Machine-learning estimates, not calculations

Fd-3m ScNi₂(100)/I-42m Zr₃GeO₈(001); ML-predicted r2SCAN+rVV10 (remark: this method failed a lab check: work of separation); work of separation (WoS): 3.23 J m-2
P2₁3 PdGa(100)/Pm-3n V₃Ge(100); ML-predicted r2SCAN+rVV10; work of separation (WoS): 3.75 J m-2
Pnma HfSi(210)/Fd-3m Y₂Ti₂O₇(100); ML-predicted r2SCAN+rVV10 (remark: this method failed a lab check: work of separation); work of separation (WoS): 1.18 J m-2
R-3m RbHoO2(10-14) on I41/a CaZnF4(112); ML-predicted r2SCAN+rVV10; work of separation (WoS): 0.98 J m-2
P6₃/mmc Ru₂B₃(10-10)/P6₃/mmc TaS₂(0001); ML-predicted r2SCAN+rVV10; work of separation (WoS): 1.93 J m-2
Pm-3m TbHg(110)/Fm-3m HfB₁₂(110); ML-predicted r2SCAN+rVV10; work of separation (WoS): 3.45 J m-2
F-43m ZnS(110)/Pn-3m SiC₂N₄(110); ML-predicted r2SCAN+rVV10; work of separation (WoS): 0.36 J m-2
Im-3m Mo(100) on P63/mmc V2AlC(0001); ML-predicted r2SCAN+rVV10; work of separation (WoS): 4.97 J m-2
Ag(111) on Ta-terminated 211 MAX-structured Ta₂AlC(0001); ML-predicted r2SCAN+rVV10 (remark: this method has passed no lab check, and failed one on pairs that react); interfacial cleavage energy: 3.14 J m-2
Pm-3m LaZn(111) on Fd-3m HfW2(111); ML-predicted r2SCAN+rVV10; work of separation (WoS): 4.07 J m-2
Pm-3m HoRh(111)/Im-3m Li(100); ML-predicted r2SCAN+rVV10; work of separation (WoS): 2.05 J m-2
Cmc21 Cs2Se3(110) on Immm LiC(011); ML-predicted r2SCAN+rVV10; work of separation (WoS): 0.26 J m-2
Pna2₁ ZnCl₂(010)/I4/mmm Sr₂TiO₄(001); ML-predicted r2SCAN+rVV10; work of separation (WoS): 0.76 J m-2
R-3m SrSn₂As₂(0001)/Fm-3m Cu(110); ML-predicted r2SCAN+rVV10; work of separation (WoS): 1.33 J m-2
Pm-3m VTc(100)/Pm-3m FeRh(111); ML-predicted r2SCAN+rVV10; work of separation (WoS): 5.29 J m-2
F-43m BeS(110)/Cmc2₁ Si₂N₂O(010); ML-predicted r2SCAN+rVV10; work of separation (WoS): 1.93 J m-2
Pnma Ir₃Si₄(100)/P4/mmm MnPd(101); ML-predicted r2SCAN+rVV10; work of separation (WoS): 3.41 J m-2
P4/mmm PdHg(111)/C2/c VS₄(11-1); ML-predicted r2SCAN+rVV10 (remark: this method failed a lab check: work of separation); work of separation (WoS): 0.88 J m-2
I-42d CaGeN₂(001)/R-3m CaCN₂(01-12); ML-predicted r2SCAN+rVV10; work of separation (WoS): 1.08 J m-2
P4₁2₁2 TeO₂(110)/Immm K₂PtS₂(001); ML-predicted r2SCAN+rVV10; work of separation (WoS): 0.8 J m-2
Fm-3m NbC(100) on P-43m Cu3NbSe4(100); ML-predicted r2SCAN+rVV10 (remark: this method failed a lab check: work of separation); work of separation (WoS): 1.02 J m-2
Pnma NiSi(111) on P63/mmc Be(10-10); ML-predicted r2SCAN+rVV10; work of separation (WoS): 3.3 J m-2
Pm-3m LaMg(110)/Pnma CaTiO₃(001); ML-predicted r2SCAN+rVV10 (remark: this method failed a lab check: work of separation); work of separation (WoS): 2.19 J m-2
Fm-3m PtSn₂(110)/Pm-3m FeCo(110); ML-predicted r2SCAN+rVV10; work of separation (WoS): 2.88 J m-2